Surrogate-model predictions for possibly hypothetical materials (not calculations)

β-In0.25Ga1.75O3/β-Al1.5Ga0.5O3 on β-Ga2O3(010) by an ML model of a dielectric-dependent hybrid + spin-orbit coupling (remark: this method failed a lab check) => hole barrier from the first layer into the second 0.09 eV
Bi₀.₅Y₀.₅InO₃/LaScO₃, strained to BaGeO₃ (001) by an ML model of a dielectric-dependent hybrid + spin-orbit coupling (remark: this method failed a lab check) => hole barrier from the first layer into the second 0.90 eV